Machine-learning estimates, not calculations

{"formula": "rock-salt NbN (100) grown on orthorhombic TiGe2 (111)", "xc": "surrogate r²SCAN+rVV10", "work of separation [J/m²]": 1.5}
{"formula": "cubic ScPt3 (111) grown on tetragonal Sr2Nb5O9 (001)", "xc": "surrogate r²SCAN+rVV10", "work of separation [J/m²]": 1.9}